Rough figures, taken from calculations and perturbed at random

approximate HSE06 predicts that Sn on Hf's site next to interstitial N in monoclinic HfO2 in P21/c (remark: N_i can rearrange into a lower defect) has a pair binding energy (positive means attraction) for Sn_{Hf}^{0} + N_{i}^{2+} ⇌ (Sn_{Hf}-N_{i})^{2+} of 0.13 eV.